# Values estimated by a neural network for real and hypothetical materials

We ran ML-r2SCAN on amorphous Ti$_{0.34}$Hf$_{0.32}$Si$_{0.34}$ (remark: a learned potential made the glass; the modulus is about 15% above a fully relaxed glass's) and found that its elastic modulus is 147 GPa.

When an aluminum vacancy in Al$_2$CdGa$_2$HgSe$_8$ (P-1) is calculated with ML-r2SCAN+rVV10 with HSE06 band edges (remark: further charges may be stable), the E(1+/0) - E$_{VBM}$ is 0.77 eV.

We ran ML-r2SCAN with HSE06 band edges on erbium arsenide on a diamond(110) substrate (remark: this method failed a lab check; 4f levels left out) and found that its barrier height Φ$_{Bn}$ is 4.08 eV.

We ran ML-r2SCAN on TiPd$_4$ (P4/m) and found that its modulus of rigidity is 74 GPa.